Machine-learning estimates, not calculations

Formula & Space group & System & Theory & Remark & Result \\
\hline
wurtzite GaN & - & P on Ga's site next to interstitial Be & ML-estimated HSE06 & shallow levels aren't counted & (+4/+2) level measured from the valence band maximum 1.59 eV \\
o-HfO2 & Pca21 & 1NN complex of a single In atom replacing Hf with the Si-on-Hf substitution & ML-estimated HSE06 & shallow levels aren't counted & position of the 0/-1 level above the VBM 1.12 eV \\
diamond cubic Si & Fd-3m & Se on Si's site next to interstitial vanadium (V, which isn't a vacancy) & estimated HSE & shallow levels aren't counted & (2+/+) level relative to the valence band maximum 0.12 eV \\
α-quartz SiO2 & P3221 & O at a site normally held by Si next to a single F interstitial & estimated HSE06 & shallow levels aren't counted & 0/-1 thermodynamic level (from VBM) 4.02 eV \\
β-Ga2O3 & - & C occupying one O site in the first coordination shell of Fe occupying one Ga site & surrogate HSE06 & shallow levels aren't counted & transition level above valence band (+5/+4) 0.83 eV \\
4H-SiC & - & Li_C substitution beside F in place of one C atom & estimated HSE06 & shallow levels aren't counted & (+1/0) level measured from the valence band maximum 1.1 eV \\
wurtzite ZnO & P63mc & Ga substituting for O paired with Ge at a Zn site & ML-estimated HSE06 & shallow levels aren't counted & +5/+3 thermodynamic level (from VBM) 0.22 eV \\